{"compound": "RuZn₆", "space_group": "Cmcm, no. 63", "system": "neutral zinc vacancy (VZn), Zn-rich", "method": "ML-r2SCAN", "E_f [eV]": 0.87}
{"compound": "Sc₃HfSr₄", "space_group": "R-3m, no. 166", "system": "neutral strontium vacancy (VSr), Sr-rich", "method": "ML-r2SCAN", "E_f [eV]": 1.08}
{"compound": "Rb₂NaLaBr₆", "space_group": "P2₁/c, no. 14", "system": "neutral bromine vacancy (VBr), Br-rich", "method": "ML-r2SCAN+rVV10", "E_f [eV]": 4.05}
{"compound": "GaAlSiO₄", "space_group": "R3c, no. 161", "system": "neutral oxygen vacancy (VO), O-rich", "method": "ML-r2SCAN", "E_f [eV]": 5.83}
{"compound": "Mg₂AlGaRh₃", "space_group": "I222, no. 23", "system": "neutral gallium vacancy (VGa), Ga-rich", "method": "ML-r2SCAN", "E_f [eV]": 2.66}
{"compound": "TaCr₂B₄", "space_group": "Immm, no. 71", "system": "neutral boron vacancy (VB), B-rich", "method": "ML-r2SCAN", "E_f [eV]": 1.55}
{"compound": "Tl2Li2HfSe4", "space_group": "P42/mcm", "system": "neutral Li vacancy, Li-rich", "method": "ML-r2SCAN+rVV10", "E_f [eV]": 2.86}
{"compound": "Sr2TiO4", "space_group": "Pnma", "system": "neutral O vacancy, O-rich", "method": "ML-r2SCAN", "E_f [eV]": 6.35}
{"compound": "Mg₃Se₂S", "space_group": "C2, no. 5", "system": "neutral selenium vacancy (VSe), Se-rich", "method": "ML-r2SCAN", "E_f [eV]": 4.50}
{"compound": "UCBr", "space_group": "P4/nmm", "system": "neutral Br vacancy, Br-rich", "method": "ML-r2SCAN+rVV10", "E_f [eV]": 3.68}
{"compound": "K₂Os₃O₅Cl₇", "space_group": "R3c, no. 161", "system": "neutral chlorine vacancy (VCl), Cl-rich", "method": "ML-r2SCAN", "E_f [eV]": 1.62}
{"compound": "RuGeO₄", "space_group": "P2, no. 3", "system": "neutral ruthenium vacancy (VRu), Ru-rich", "method": "ML-r2SCAN", "E_f [eV]": 4.89}